Estimated by a model fitted to DFT

1. I4/mmm Y2BiO2(001) on Fd-3m LaPt2(100): estimated r²SCAN+rVV10 work of separation 2.5 J m⁻²
2. rhombohedral Sb (0001) deposited on bcc Ra (110): estimated r²SCAN+rVV10 work of separation 0.8 J m⁻²
3. Fddd TiSi2(010) on F-43m BAs(110): estimated r²SCAN+rVV10 (remark: this method failed a lab check: work of separation) work of separation 1.9 J m⁻²
4. antiperovskite Ti3InN (100) deposited on tetragonal KN3 (001): estimated r²SCAN+rVV10 (remark: this method failed a lab check: work of separation) work of separation 1.9 J m⁻²